# A fitted model's guesses

Rh4Mo in P4/mmm / ML-r2SCAN / G-modulus 167 GPa
ScFe2SiC in Cmcm, No. 63 / ML-PBEsol / bulk resistivity at room temperature 52 uOhm cm